Calculated results with some random noise added

Compound	Symmetry	System	Method	Remark	Energy gain upon Ti_Hf(-2) + O_i(-2) + 2 e⁻ → Ti_Hf–O_i(-6) [eV]
HfO2	Pca21	Ti_Hf-O_i pair	approximate HSE06	Ti_Hf–O_i(-6) may not be converged	0.72